Formula; Method; Interfacial energy [J m-2]
RuAl on GaN(0001); ML-r2SCAN; 2.03